{"compound": "amorphous Si48S32Te20", "method": "ML-r2SCAN+rVV10", "remark": "a learned potential made the glass", "per-atom formation energy [eV atom⁻¹]": -0.22}
{"compound": "GeTeSe glass (atomic ratio Ge:Te:Se = 25:65:10)", "method": "ML-r2SCAN+rVV10", "remark": "a learned potential made the glass", "per-atom formation energy [eV atom⁻¹]": 0.04}
{"compound": "Si₂₃.₆B₉.₉Al₁.₈O₆₄.₇ glass", "method": "ML-r2SCAN+rVV10", "remark": "a learned potential made the glass", "per-atom formation energy [eV atom⁻¹]": -2.87}
{"compound": "La₂₄.₄Ta₉.₃Ge₂.₂O₆₄.₂ glass", "method": "ML-r2SCAN+rVV10", "remark": "a learned potential made the glass", "per-atom formation energy [eV atom⁻¹]": -3.49}
{"compound": "amorphous Pb41Ta32Bi27 oxide", "method": "ML-r2SCAN+rVV10", "remark": "a learned potential made the glass", "per-atom formation energy [eV atom⁻¹]": -2.07}
{"compound": "amorphous La64Zr19Si17 oxynitride with 33% N", "method": "ML-r2SCAN+rVV10", "remark": "a learned potential made the glass", "per-atom formation energy [eV atom⁻¹]": -2.91}
{"compound": "Si–Al–B–O–N glass (24.7 at.% Si, 9.4 at.% Al, 5.1 at.% B, 40.1 at.% O and 20.7 at.% N)", "method": "ML-r2SCAN+rVV10", "remark": "a learned potential made the glass", "per-atom formation energy [eV atom⁻¹]": -2.24}
{"compound": "amorphous Cr87Ti9B4 oxide", "method": "ML-r2SCAN+rVV10", "remark": "a learned potential made the glass", "per-atom formation energy [eV atom⁻¹]": -2.12}
{"compound": "Sn₁₃.₄Hf₁₂Y₆.₂Si₂.₇O₆₅.₆ glass", "method": "ML-r2SCAN+rVV10", "remark": "a learned potential made the glass", "per-atom formation energy [eV atom⁻¹]": -2.89}
{"compound": "Al₁₅.₇Ba₁₂.₉Si₁₁.₇O₅₉.₈ glass", "method": "ML-r2SCAN+rVV10", "remark": "a learned potential made the glass", "per-atom formation energy [eV atom⁻¹]": -3.22}
{"compound": "Y₂₃.₉Zr₉.₇Sn₃.₇O₆₂.₇ glass", "method": "ML-r2SCAN+rVV10", "remark": "a learned potential made the glass", "per-atom formation energy [eV atom⁻¹]": -3.58}
{"compound": "AsSbSe glass (atomic ratio As:Sb:Se = 38:11:51)", "method": "ML-r2SCAN+rVV10", "remark": "a learned potential made the glass", "per-atom formation energy [eV atom⁻¹]": -0.05}
{"compound": "AgGaTe glass (atomic ratio Ag:Ga:Te = 53:24:23)", "method": "ML-r2SCAN+rVV10", "remark": "a learned potential made the glass", "per-atom formation energy [eV atom⁻¹]": 0.01}
{"compound": "Si₁₆.₁Al₉.₄Hf₉.₄O₆₅.₁ glass", "method": "ML-r2SCAN+rVV10", "remark": "a learned potential made the glass", "per-atom formation energy [eV atom⁻¹]": -3.20}
{"compound": "amorphous Y63Zr37 oxide", "method": "ML-r2SCAN+rVV10", "remark": "a learned potential made the glass", "per-atom formation energy [eV atom⁻¹]": -3.77}
{"compound": "Zr₁₅.₈Ta₁₀.₇Si₂.₅Hf₂.₅O₆₈.₅ glass", "method": "ML-r2SCAN+rVV10", "remark": "a learned potential made the glass", "per-atom formation energy [eV atom⁻¹]": -3.37}
{"compound": "amorphous Si59C21F13O7 at 2.526 g/cm³", "method": "ML-r2SCAN+rVV10", "remark": "a learned potential made the glass", "per-atom formation energy [eV atom⁻¹]": -0.50}
{"compound": "Zr₁₂Y₁₁.₆Te₁₁.₆O₆₄.₇ glass", "method": "ML-r2SCAN+rVV10", "remark": "a learned potential made the glass", "per-atom formation energy [eV atom⁻¹]": -2.85}
{"compound": "amorphous C41Si25H20N14 at 2.313 g/cm³", "method": "ML-r2SCAN+rVV10", "remark": "a learned potential made the glass", "per-atom formation energy [eV atom⁻¹]": -0.03}
{"compound": "Y₂₃Pb₂₁.₂O₅₅.₈ glass", "method": "ML-r2SCAN+rVV10", "remark": "a learned potential made the glass", "per-atom formation energy [eV atom⁻¹]": -2.62}
{"compound": "Zr₁₃.₅Si₁₀.₅Ta₅.₉Al₃O₆₇.₂ glass", "method": "ML-r2SCAN+rVV10", "remark": "a learned potential made the glass", "per-atom formation energy [eV atom⁻¹]": -3.25}
{"compound": "amorphous Si68Mo32 oxide", "method": "ML-r2SCAN+rVV10", "remark": "a learned potential made the glass", "per-atom formation energy [eV atom⁻¹]": -2.71}
{"compound": "Al₂₄.₃Si₇.₅Hf₅.₆O₆₂.₆ glass", "method": "ML-r2SCAN+rVV10", "remark": "a learned potential made the glass", "per-atom formation energy [eV atom⁻¹]": -3.24}
{"compound": "amorphous Zr70Sr22Hf8 oxide", "method": "ML-r2SCAN+rVV10", "remark": "a learned potential made the glass", "per-atom formation energy [eV atom⁻¹]": -3.62}